Surrogate-model predictions for materials that may not exist:

crystal	method	remark	Young's modulus [GPa]
glassy Sn0.39Zn0.34Si0.22In0.05O1.635	ML-r2SCAN+rVV10	a learned potential made the glass	101